Estimates, from a fitted model

Columns: ML-estimated fundamental band gap [eV]; ML-estimated characteristic Debye temperature [K]; ML-estimated static dielectric constant; ML-estimated bulk modulus [GPa]
Si0.88Ge0.12 = 1.03 554 12 93
monoclinic In4 S7 Sn1 [#7] = 2.18 226 25 36.4
Cs1.5Rb0.5Hg3I8 = 2.50 89.1 11 10.9
AlAuBr4 = 3.55 109 5.3 11.5
C4 Gd4 Se3 = 1.63 255 16 77
AgIn0.41Al0.59Se2 = 1.98 191 9 51
Fe1 Ge1 S1 = 0.42 449 31 102
Cu1 P1 S10 Ta2 = 1.60 222 9 26.8